| compound | symmetry | theory | electron effective mass [electron masses] |
|---|---|---|---|
| YSb3O9 | Pnma | ML-DFT-r2SCAN | 0.4 |
| Na3Ba2PaO6 | C2/m | ML-r²SCAN+rVV10 | 12 |
| ZrTeS4 | P2/m | ML-r²SCAN+rVV10 | 0.5 |
| LaBiN2O8 | Pm | ML-DFT-r2SCAN | 3 |
| Ca2NbPtCO8 | P21/c | ML-DFT-r2SCAN | 4 |
| KAsO3 | R-3 | ML-r²SCAN+rVV10 | 0.5 |
| Ca3Nb4O12Cl2 | C2/c | ML-DFT-r2SCAN | 2.1 |
| NbVI2Br6N2 | Pnnm | ML-r²SCAN+U+rVV10 | 7 |
| CuC2S3Br6O8F2 | P212121 | ML-r²SCAN+rVV10 | 33 |
| K3ZrHSBr22 | P21 | ML-r²SCAN+rVV10 | 4 |
| C10H12CuN8S2 | P21/c | ML-r²SCAN+rVV10 | 26 |
| Y3Ca2VS8 | R-3m | ML-DFT-r2SCAN | 4 |